Approximate values from a learned model:

[ML-DD-r2SCANH with spin-orbit coupling] Ba3SrAs2O9 [P-1]: DD-r2SCANH minimum direct gap minus fundamental gap = 0.031 eV
[ML-DD-r2SCANH with spin-orbit coupling] Na5AgP6S18 [P1]: DD-r2SCANH minimum direct gap minus fundamental gap = 0.035 eV